These calculated values have been blurred a little, so none is exact

Crystal & Case & Theory & Result \\
\hline
α-quartz germanium(IV) oxide & O-vacancy-assisted migration of O-site C, net charge 0, unpaired electrons: 2 & approximate r²SCAN & ΔE$_{m}$ for 3D migration 2.76 eV \\
θ-aluminum(III) oxide & Al-vacancy-assisted migration of Al-site Hf, doubly negative & approximate r²SCAN & E$_{mig}$ along [0 1 0] 1.87 eV \\